ML estimates (not calculations):

ML-r²SCAN+rVV10 run on La(001) on Ti-terminated PbTiO3(100) (remark: this method failed a lab check) finished: work of separation = 2.6 J/m²
ML-r²SCAN+rVV10 run on Pb(001) on KBr(001) (remark: this method failed a lab check) finished: work of separation = 0.2 J/m²